Machine-learning estimates for known or invented materials (not simulated directly)

Crystal  Space group  Theory  Result
monolayer Bi2Te3 on RuO2(110)  -  ML-r2SCAN+rVV10  unrelaxed work of separation 0.6 J/m²
(0001) Hf₂NbHgB₄ surface  P-6m2  ML-r²SCAN  surface energy 1.7 J/m²